Estimated by a model fitted to DFT

With ML-HSE06, we obtain for W migration by the interstitial mechanism in Al2O3 (R-3c) (corundum, charge +1) a rate-limiting migration barrier of 2.82 eV.